Surrogate-model predictions

crystal & space group & case & method & remark & result \\
\hline
BeO & - & W_Be with a neighbouring V_Be in charge state +2, wurtzite & estimated r2SCAN & - & kinetic barrier to long-range diffusion 2.97 eV \\
wurtzite GaN & - & La on Ga's site next to interstitial Li & estimated HSE06 & - & binding energy at E_F = mid-gap 0.19 eV \\
polar orthorhombic HfO2 & - & N(O) diffusing via V(O), q = +1 & surrogate r2SCAN & - & migration enthalpy 1.27 eV \\
2H-WS2 & P63/mmc & Be on W's site next to Ti on W's site & surrogate HSE06 & - & binding energy, neutral complex from neutral partners 0.54 eV \\
zinc-blende ZnSe & - & -1 state of vacancy-assisted In on Zn sites (with V_Zn) & estimated r2SCAN & - & migration barrier 1.55 eV \\
HfZrO4 & Pc & substitutional Mn on the Zr sublattice beside an As atom occupying a Zr site, an ordered alloy & ML-HSE06 & shallow levels aren't counted & ε(-3/-4) above the valence band maximum 4.72 eV \\
sinoite (Si2N2O) & - & Ga atom occupying an O site next to an extra, interstitial Fe atom & estimated HSE06 & shallow levels aren't counted & location of ε(-1/-2) above the valence band edge 5.38 eV \\
crystalline InGaZnO4, with Ga and Zn ordered in rows & - & Ag_Ga-Hf_In complex & estimated HSE06 & shallow levels aren't counted & +2/+1 level relative to the VBM 0.19 eV \\
zircon, ZrSiO4 & - & C_O substitution paired with a H atom at an interstitial site & surrogate HSE06 & shallow levels aren't counted & ε(0/-1) referenced to the valence band edge 2.89 eV \\
Ir & Fm-3m & vacancy-assisted Ge on Ir sites (with V_Ir), fcc & estimated r2SCAN & - & migration barrier 2.07 eV \\
rhombohedral LaAlO3 & R-3c & Ge on Al's site next to interstitial N & ML-HSE06 & - & binding energy associated with Ge_Al(0) + N_i(-1) → Ge_Al–N_i(-1) 0.3 eV \\
α-Al2O3 & - & Li on Al's site next to Sn on Al's site & ML-HSE06 & shallow levels aren't counted & E_C − ε(-1/-3) 1.4 eV \\
zinc-blende BAs & - & Cl at a site normally held by As and F at a site normally held by As on neighbouring sites & surrogate HSE06 & shallow levels aren't counted & energy of the 0/-1 transition above the valence band top 1.54 eV \\
C & Fd-3m & Au on C's site next to B on C's site & ML-HSE06 & - & Fermi-level-dependent binding energy at the conduction band's bottom -2.09 eV \\
cubic BN & - & first-neighbour pair formed by one Sn atom in place of a host B atom and Sn substituting for B & ML-HSE06 & - & binding energy for all-neutral constituents 1.17 eV \\
diamond cubic Si & - & Mn interstitial as a nearest neighbour of Ge on the Si sublattice & estimated HSE06 & - & binding energy (positive if they attract) (Fermi level at the conduction band's bottom) 0.02 eV \\
GeO2 & P42/mnm & migration of interstitial antimony, rutile, charge +1 & estimated r2SCAN & - & migration barrier 0.87 eV \\
w-AlN & - & Fe in place of one Al atom next to Mn replacing an Al atom & ML-estimated HSE06 & shallow levels aren't counted & 0/-1 level relative to the VBM 2.24 eV \\
zinc-blende CdTe & - & F interstitial next to one Br atom in place of a host Te atom & ML-HSE06 & - & binding energy (positive if they attract) (Br_Te(+1) + F_i(-1) → Br_Te–F_i(0)) 0.59 eV \\
3C-SiC & - & Zn_C bound to a nearest-neighbour C vacancy in the +2 charge state & ML-HSE06 & - & migration enthalpy 4.92 eV \\
SnO2 & P42/mnm & +1 state of As substituting O and migrating via a O vacancy, rutile & ML-r2SCAN & - & hopping barrier for long-range diffusion 2.54 eV \\
low quartz (SiO2) & - & empty Si lattice site with one P atom in place of a host O atom as its nearest neighbour & surrogate HSE06 & shallow levels aren't counted & transition level above valence band (-1/-3) 5.97 eV \\
SnO & - & Zr interstitial [+2], tetragonal & ML-estimated HSE06 & - & long-range migration barrier 1.11 eV \\
Y3Al5O12 & - & Cl_int carrying total charge +3, garnet & estimated HSE06 & - & energy barrier for diffusion (excluding formation) 1.65 eV \\
Ru & - & O_Ru + V_Ru complex, hcp & ML-estimated r2SCAN & - & migration enthalpy 1.38 eV \\
La2O3 & - & Cl atom at an interstitial site with charge +3, hexagonal & ML-r2SCAN & - & activation energy for migration 1.59 eV \\
monoclinic ZrO2 & P21/c & F on O's site next to Mo on Zr's site & ML-HSE06 & shallow levels aren't counted & (-1/-2) level measured from the valence band maximum 5.15 eV \\
zinc-blende GaAs & F-43m & potassium on the gallium site paired with an extra, interstitial arsenic atom & ML-predicted HSE06 & - & pair binding energy at total charge 0 1.28 eV \\
bixbyite In2O3 & - & interstitial P atoms carrying total charge +1 & ML-HSE06 & - & migration barrier 1.46 eV \\
zinc-blende GaSb & - & Ge_int(-2) & ML-r2SCAN & - & diffusion barrier 0.97 eV \\
CuAu-I ordered InGaAs2 & P-4m2 & P on In's site next to Y on Ga's site, an ordered alloy & ML-HSE06 & - & complex binding energy with E_F at mid-gap 0.3 eV \\
tetragonal SrTiO3 & I4/mcm & Y_Ti-F_i complex & ML-predicted HSE06 & - & binding energy with pair and constituents neutral 0.55 eV \\